Learned estimates of DFT results for possibly hypothetical materials:

We ran ML-r2SCAN on lutetium niobate (11-1) (C2/c) (from the bulk band edges) and found that its ionisation energy is 5.9 eV.